{"formula": "1L-GaTe contacted by VTe2", "xc": "ML-r2SCAN+rVV10", "Wad (unrelaxed) [J/m²]": 0.24}
{"formula": "Rh3CuGe2(20-21) surface", "sg": "P6/mmm", "xc": "ML-DFT-LDA", "work function [eV]": 5.06}
{"formula": "amorphous Si20.2Ba17.6Y6.2O33.6N22.4", "xc": "ML-r2SCAN+rVV10", "remark": "a learned potential made the glass", "modulus of elasticity [GPa]": 72}
{"formula": "Cu2PbBr8", "sg": "C2/m", "xc": "ML-r2SCAN+rVV10", "estimated bandgap energy [eV]": 0.31}
{"formula": "BaxSr1−xHfO3 (x = 0.5)/LaxY1−xLuO3 (x = 0.5) heterostructure grown on PbSnO3(001)", "xc": "an ML model of a dielectric-dependent hybrid+SOC", "remark": "this method failed a lab check", "valence band offset of Ba0.5Sr0.5HfO3 with respect to La0.5Y0.5LuO3 [eV]": -0.95}
{"formula": "SrCo2Sb2(103) surface", "sg": "I4/mmm", "xc": "ML-r²SCAN", "work function [eV]": 3.89}
{"formula": "Ca3SrIr2O9", "sg": "C2/c", "case": "neutral Va_O, O-rich", "xc": "ML-r²SCAN", "formation energy E_f [eV]": 2.73}
{"formula": "CsYbCoO3", "sg": "Cmcm", "case": "N_O", "xc": "ML-HSE", "remark": "further charges may be stable", "(+/0) charge transition level above the VBM [eV]": 0.45}